Estimated by a model fitted to DFT

Calculations on a NaHoS₂(101̄4) [R3̄m]/CaTiO₃(010) [Pnma] stack with surrogate r²SCAN+rVV10 yield an ideal work of separation of 1.57 J/m^2. With surrogate r²SCAN+rVV10, we obtain for a Fe(110) [Im3̄m]/Ag₂O(110) [Pn3̄m] stack (remark: this method failed a lab check: work of separation) an ideal work of separation of 3.11 J/m^2. Calculations on a ZrGe₂(010) [Cmcm]/WS₂(0001) [P6₃/mmc] stack with surrogate r²SCAN+rVV10 (remark: this method failed a lab check: work of separation) yield an ideal work of separation of 0.87 J/m^2. With surrogate r²SCAN+rVV10, we obtain for a V₂AlC(0001) [P6₃/mmc]/KMgF₃(110) [Pm3̄m] stack (remark: this method failed a lab check: work of separation) an ideal work of separation of 0.87 J/m^2. With surrogate r²SCAN+rVV10, we obtain for a TaB₂(101̄1) [P6/mmm]/NbIr(101) [P4/mmm] stack an ideal work of separation of 3.79 J/m^2. With surrogate r²SCAN+rVV10, we obtain for a ZrB₁₂(100) [Fm3̄m]/TlCl(100) [Pm3̄m] stack (remark: this method failed a lab check: work of separation) an ideal work of separation of 0.56 J/m^2. With surrogate r²SCAN+rVV10, we obtain for a HfSi₂(010) [Cmcm]/TmTl(100) [Pm3̄m] stack an ideal work of separation of 3.65 J/m^2. Calculations on an YGe₃(001) [Cmcm]/NbAs(103) [I4₁md] stack with surrogate r²SCAN+rVV10 yield an ideal work of separation of 1.67 J/m^2. Calculations on a Ca₂SnO₄(010) [Pbam]/KLaS₂(101̄4) [R3̄m] stack with surrogate r²SCAN+rVV10 yield an ideal work of separation of 0.79 J/m^2. Calculations on a Nb₃S₄(101̄0) [P6₃/m]/GaP(110) [F4̄3m] stack with surrogate r²SCAN+rVV10 (remark: this method failed a lab check: work of separation) yield an ideal work of separation of 1.27 J/m^2. Calculations on P-4m2 AlGaAs2(001) [zincblende (100)] on I4/mmm Sr3Ti2O7(001) with surrogate r²SCAN+rVV10 yield an ideal work of separation of 1.18 J/m^2. With surrogate r²SCAN+rVV10, we obtain for a Ba₂ZnN₂(001) [I4/mmm]/MgRh₂O₄(100) [Fd3̄m] stack an ideal work of separation of 3.2 J/m^2. Calculations on a Ti₃AlN(100) [Pm3̄m]/CdO(100) [Fm3̄m] stack with surrogate r²SCAN+rVV10 (remark: this method failed a lab check: work of separation) yield an ideal work of separation of 2.35 J/m^2. With surrogate r²SCAN+rVV10, we obtain for a BaTe₂(112) [I4/mcm]/ZnO(101̄0) [P6₃mc] stack an ideal work of separation of 0.99 J/m^2. Calculations on a SrTl(110) [Pm3̄m]/ZnWO₄(110) [P2/c] stack with surrogate r²SCAN+rVV10 (remark: this method failed a lab check: work of separation) yield an ideal work of separation of 1.79 J/m^2. With surrogate r²SCAN+rVV10, we obtain for a Ti₃Se₄(101̄0) [P6₃/m]/TiRu(110) [Pm3̄m] stack an ideal work of separation of 2.13 J/m^2. Calculations on a Pd₇Se₄(010) [P2₁2₁2]/Ba₂ZrS₄(001) [I4/mmm] stack with surrogate r²SCAN+rVV10 (remark: this method failed a lab check: work of separation) yield an ideal work of separation of 1.04 J/m^2. Calculations on a NdPt₂(110) [Fd3̄m]/AgTcO₄(001) [I4₁/a] stack with surrogate r²SCAN+rVV10 (remark: this method failed a lab check: work of separation) yield an ideal work of separation of 2.41 J/m^2. With surrogate r²SCAN+rVV10, we obtain for a PdAs₂(111) [Pa3̄]/MgCu₂(111) [Fd3̄m] stack an ideal work of separation of 2.64 J/m^2. With surrogate r²SCAN+rVV10, we obtain for an Au(111) [Fm3̄m]/IrGe(011) [Pnma] stack an ideal work of separation of 1.96 J/m^2. Calculations on P63/mmc Tm(0001) on P63/mcm Ti5Si3(10-10) with surrogate r²SCAN+rVV10 yield an ideal work of separation of 3.33 J/m^2. Calculations on a Zr₃Te(110) [I4̄]/Sc₂C(0001) [P3̄m1] stack with surrogate r²SCAN+rVV10 yield an ideal work of separation of 2.71 J/m^2. Calculations on a Cu₃Al(021) [Pmmn]/Sc₂C(011̄1) [P3̄m1] stack with surrogate r²SCAN+rVV10 yield an ideal work of separation of 2.54 J/m^2. With surrogate r²SCAN+rVV10, we obtain for Ta₂Si(101) covered by Fe(110) (remark: this method has passed no lab check, and failed one on pairs that react) an ideal work of separation of 4.56 J/m^2. With surrogate r²SCAN+rVV10, we obtain for Mg(0001) on MoO3(100) (molybdite structure) (remark: this method failed a lab check: a work of adhesion's change between two substrates) an ideal work of separation of 3.06 J/m^2. With surrogate r²SCAN+rVV10, we obtain for a TiAl₃(001) [I4/mmm]/CaZnF₄(101) [I4₁/a] stack (remark: this method failed a lab check: work of separation) an ideal work of separation of 1.58 J/m^2. Calculations on a CuInSe₂(103) [I4̄2d]/CaSnF₆(011̄2) [R3̄] stack with surrogate r²SCAN+rVV10 yield an ideal work of separation of 0.44 J/m^2. With surrogate r²SCAN+rVV10, we obtain for CoSi₂(111) covered by Re(0001) (remark: this method has passed no lab check, and failed one on pairs that react) an ideal work of separation of 4.42 J/m^2. Calculations on P4/nmm InBi(001) on Pm-3m ScPt3(111) with surrogate r²SCAN+rVV10 yield an ideal work of separation of 1.85 J/m^2. Calculations on a Mo₂N(001) [I4₁/amd]/In(110) [I4/mmm] stack with surrogate r²SCAN+rVV10 yield an ideal work of separation of 1.98 J/m^2. Calculations on a ScPt(110) [Pm3̄m]/SmRh(110) [Pm3̄m] stack with surrogate r²SCAN+rVV10 yield an ideal work of separation of 2.54 J/m^2. With surrogate r²SCAN+rVV10, we obtain for Co(0001) on ZrN(110) (rock salt structure) (remark: this method has passed no lab check, and failed one on pairs that react) an ideal work of separation of 3.39 J/m^2.